Surrogate-model predictions

When Cd on the Ga sublattice and the Be_Ga substitutional defect side by side in cubic GaP is calculated with ML-HSE06, the binding energy for all-neutral constituents is -0.29 eV.
When a complex of titanium substituting for silicon and a zinc atom occupying a carbon site in 4H-SiC is calculated with ML-predicted HSE06, the binding energy when E_F lies at the valence band's top is 0.84 eV.